# Approximate values from a learned model for known or invented materials (not first-principles results)

| Compound | Space group | System | Theory | Remark | Result |
|---|---|---|---|---|---|
| orthorhombic SnCdAsP | No. 24 | aluminum substituting for tin | ML-r2SCAN+rVV10 with HSE06 band edges | further charges may be stable | trap level E_t − E_v (0/−) 0.01 eV |
| Fm-3m Mg2Si(110) on I4/mmm Pt2Si(112), fit 3 | - | - | ML-r2SCAN+rVV10 | this method failed a lab check | work of separation 2.64 J/m2 |
| glassy germanium-antimony-tellurium (17 at.% Ge, 18 at.% Sb and 65 at.% Te) | - | - | ML-r2SCAN+rVV10 | a learned potential made the glass | E-modulus 21.5 GPa |
| CuZn(110) deposited on SiO₂(0001) (quartz type) | - | - | ML-r2SCAN+rVV10 | this method failed a lab check | work of separation 0.27 J/m2 |